Surrogate-model predictions for known or invented materials (not first-principles results):

With ML-r2SCAN+rVV10, we obtain for monoclinic YAgCuTe3(1 2 0) (P21/m) a work function of 5.15 eV.
Calculations on the (102) surface of NbWCo2 (P4/nmm) with ML-r2SCAN meta-GGA yield a work function of 4.50 eV.
Calculations on tetragonal Nb3Sb(1 0 3) (P4/nmm) with ML-r2SCAN meta-GGA yield a work function of 4.04 eV.
With ML-r2SCAN meta-GGA, we obtain for the (0001) surface of Cs2Hg7 (P-3m1) a work function of 2.37 eV.
With ML-r2SCAN+rVV10, we obtain for tetragonal Cr3Sb2Te12Ir3Pd2(1 1 3) (P4/mmm) a work function of 4.81 eV.
Calculations on tetragonal MgTi4N4(0 0 1) (I4/m) with ML-r2SCAN meta-GGA yield a work function of 2.90 eV.
Calculations on tetragonal NbWGeAu3(1 1 0) (P4mm) with ML-r2SCAN meta-GGA yield a work function of 4.74 eV.
With ML-r2SCAN meta-GGA, we obtain for the (10-1) surface of SmRu2Nb2 (P21/m) a work function of 3.31 eV.
With ML-r2SCAN+rVV10, we obtain for hexagonal Cu3Ge3MoPt7(11-20) (P-6) a work function of 4.94 eV.
With ML-r2SCAN meta-GGA, we obtain for monoclinic Sm8Sb3Se8(4 0 1) (C2/m) a work function of 3.79 eV.
With ML-r2SCAN meta-GGA, we obtain for hexagonal Ca6Mg2Cd(10-10) (P-62m) a work function of 2.94 eV.
With ML-r2SCAN meta-GGA, we obtain for tetragonal MnRuO4(0 0 1) (I41/a) a work function of 5.94 eV.